Crystal  Theory  Remark  Effective work function of the metal on the dielectric [eV]
ZrO2/crystalline Ti3Ir interface, with 7 interfacial O atoms per nm²  ML-r²SCAN  a learned potential made the glass; this method failed a lab check  3.70
Al2O3/AgRe interface, with 4.5 interfacial O atoms per nm²  ML-r²SCAN  a learned potential made the glass; this method failed a lab check  5.06
SiO2/Pt3Mg interface  ML-r²SCAN  a learned potential made the glass; this method failed a lab check  4.11
ZrO2/Cd3Hf interface  ML-r²SCAN  a learned potential made the glass; this method failed a lab check  3.72
HfO2/largely disordered BaSr interface  ML-r²SCAN  a learned potential made the glass; this method failed a lab check  3.24
HfO2/largely disordered Sc3Ni interface  ML-r²SCAN  a learned potential made the glass; this method failed a lab check  3.41
HfO2/crystalline Os3ScN4 interface, with 4.5 interfacial O atoms per nm²  ML-r²SCAN  a learned potential made the glass; this method failed a lab check  4.87
ZrO2/Be3Hf interface, with 2 interfacial O atoms per nm²  ML-r²SCAN  a learned potential made the glass; this method failed a lab check  3.66
crystalline NbAlC2 on amorphous Al2O3 with 4.5 O/nm² between them  ML-r²SCAN  a learned potential made the glass; this method failed a lab check  3.98
HfO2/RuTa interface, with 2 interfacial O atoms per nm²  ML-r²SCAN  a learned potential made the glass; this method failed a lab check  4.11
Al2O3/WZr interface, with 7 interfacial O atoms per nm²  ML-r²SCAN  a learned potential made the glass; this method failed a lab check  3.72
SiO2/crystalline Pt interface  ML-r²SCAN  a learned potential made the glass; this method failed a lab check  5.38
ZrO2/W interface  ML-r²SCAN  a learned potential made the glass; this method failed a lab check  4.04
ZrO2/RuCr interface  ML-r²SCAN  a learned potential made the glass; this method failed a lab check  4.22
SiO2/MoBa interface  ML-r²SCAN  a learned potential made the glass; this method failed a lab check  2.86
Ca3Ta on amorphous HfO2  ML-r²SCAN  a learned potential made the glass; this method failed a lab check  3.24
SiO2/IrRe interface  ML-r²SCAN  a learned potential made the glass; this method failed a lab check  4.63
HfO2/crystalline Nb3ScC4 interface, with 4.5 interfacial O atoms per nm²  ML-r²SCAN  a learned potential made the glass; this method failed a lab check  3.75
largely disordered LaNb on amorphous HfO2 with 4.5 O/nm² between them  ML-r²SCAN  a learned potential made the glass; this method failed a lab check  3.31
Al2O3/BaBi interface  ML-r²SCAN  a learned potential made the glass; this method failed a lab check  3.39
HfSiO4/Fe3Ir interface  ML-r²SCAN  a learned potential made the glass; this method failed a lab check  4.58
Al2O3/AuCr interface  ML-r²SCAN  a learned potential made the glass; this method failed a lab check  4.53
crystalline NbTaC2 on amorphous Al2O3 with 2 O/nm² between them  ML-r²SCAN  a learned potential made the glass; this method failed a lab check  5.06
Al2O3/Os3Mg interface, with 4.5 interfacial O atoms per nm²  ML-r²SCAN  a learned potential made the glass; this method failed a lab check  4.08